Estimates for ideal, clean interfaces

## ScGe2(010) with a LaSe(100) overlayer
surrogate r²SCAN+rVV10 results
work of separation: 1.8 J/m²